compound; symmetry; case; functional; remark; result
Hf2SiO6; P312; Mg_Hf defect; ML-hybrid DFT (HSE06); further charges may be stable; donor level (+/0) above Ev 0.8 eV
SnGa11Ta3O24; Cm; -; ML-DFT (r2SCAN); without LO-TO splitting; highest phonon wavenumber at q = 0 (without LO–TO splitting) 861 cm⁻¹
Sr8Ga9Si8P3; P4/mmm; -; ML-DFT (r2SCAN); -; intraband plasma frequency 2.8 eV
a-Se58Ge29S13; -; -; ML-r2SCAN with HSE06's shift; "a learned potential made the glass; this method failed a lab check"; estimated optical band gap Eg from the Tauc plot 1.8 eV
BN (boron nitride); F-43m; H_i defect; ML-PBE0; further charges may be stable; acceptor level (0/−) above Ev 4.3 eV
a-As35Te24Sb21In20; -; -; ML-r2SCAN+rVV10; a learned potential made the glass; modulus of elasticity in tension 32 GPa
Sc2Cu2Zn; P4/mbm; -; ML-hybrid DFT (HSE06); -; estimated bandgap 0.0 eV
amorphous Si0.6Ti0.4O2 on GaAs; -; -; ML-r2SCAN with hybrid band edges; "a learned potential made the glass; this method failed a lab check"; conduction band offset (CBO, barrier for electrons) 1.7 eV